Estimates for ideal, clean interfaces

P-3m1 Zr5Te6(11-20) on Pm-3m BaNbO3(110) by surrogate r2SCAN+rVV10 → work of interfacial separation 1.39 J m-2
P4/mmm SrNb4O6(001)/C2/m BiSe2(100) by surrogate r2SCAN+rVV10 (remark: this method failed a lab check: work of separation) → work of interfacial separation 1.41 J m-2
Cr(110)/Mo2N(001) (anti-anatase structure) by surrogate r2SCAN+rVV10 (remark: this method has passed no lab check, and failed one on pairs that react) → work of separation (WoS) 3.97 J m-2
CoAl(110)/Ta2Si(101) (CuAl2 structure) by surrogate r2SCAN+rVV10 (remark: this method has passed no lab check, and failed one on pairs that react) → work of separation (WoS) 3.87 J m-2
P6_3/mcm Hf5Si3(10-11)/Ibam Ti6Ge5(011) by surrogate r2SCAN+rVV10 → work of interfacial separation 4.1 J m-2
Sr(111) on TaN-ended Ta2N(10−11) (ε-Fe2N structure) by surrogate r2SCAN+rVV10 (remark: this method has passed no lab check, and failed one on pairs that react) → work of separation (WoS) 1.74 J m-2
Fm-3m Pt(100) on P213 PtAl(100) by surrogate r2SCAN+rVV10 → work of interfacial separation 3.88 J m-2
C2/m TaSb2(10-1)/Pm-3m SmRh(100) by surrogate r2SCAN+rVV10 → work of interfacial separation 2.65 J m-2
Pm-3m LaPb3(111) on P-3m1 Pd3P2S8(0001) by surrogate r2SCAN+rVV10 (remark: this method failed a lab check: work of separation) → work of interfacial separation 0.37 J m-2
Pbcn W2C(010) on Pm-3m CsPbBr3(110) by surrogate r2SCAN+rVV10 (remark: this method failed a lab check: work of separation) → work of interfacial separation 1.64 J m-2
I-4 Ti3Ge(110) on P2/c ScTaO4(110) by surrogate r2SCAN+rVV10 (remark: this method failed a lab check: work of separation) → work of interfacial separation 1.77 J m-2
Fm-3m Pt(111)/I4/mmm Ba2PbO4(112) by surrogate r2SCAN+rVV10 (remark: this method failed a lab check: work of separation) → work of interfacial separation 1.48 J m-2
Cr(110)/LaScO3(001) (orthorhombic perovskite structure) by surrogate r2SCAN+rVV10 (remark: this method failed a lab check: a work of adhesion's change between two substrates) → work of separation (WoS) 2.1 J m-2
Cmcm ScGe(010) on R-3m SrCN2(01-12) by surrogate r2SCAN+rVV10 (remark: this method failed a lab check: work of separation) → work of interfacial separation 1.22 J m-2
Fm-3m RbBr(100)/P4/mbm RbAlF4(001) by surrogate r2SCAN+rVV10 → work of interfacial separation 0.19 J m-2
P6_422 TaSi2(10-10)/Fm-3m LaH2(110) by surrogate r2SCAN+rVV10 → work of interfacial separation 2.03 J m-2